Rough figures, taken from calculations and perturbed at random

{"compound": "diamond cubic Si", "system": "Bi-vacancy pair (Bi_Si–V_Si)", "method": "approximate HSE06", "remark": "the host may rearrange around v_Si(-2)", "pairing energy (Fermi energy at the conduction band edge, positive = bound) [eV]": 1.97}
{"compound": "CaF2", "space_group": "Fm-3m", "system": "As migration by the interstitial mechanism, fluorite-type, charge -1", "method": "approximate r2SCAN", "migration barrier in the (1 1 1) plane [eV]": 0.17}
{"compound": "monoclinic HfO₂", "space_group": "No. 14", "system": "Lu-Ti pair (Lu_Hf–Ti_Hf)", "method": "approximate HSE06", "pairing energy (Lu_Hf⁻¹ + Ti_Hf⁻¹ -> (Lu_Hf-Ti_Hf)⁻², positive = bound) [eV]": -0.6}
{"compound": "α-Al2O3", "space_group": "R-3c", "system": "Ca on Al's site next to a vacancy of O", "method": "approximate HSE06", "pairing energy (neutral defects, positive = bound) [eV]": 4.7}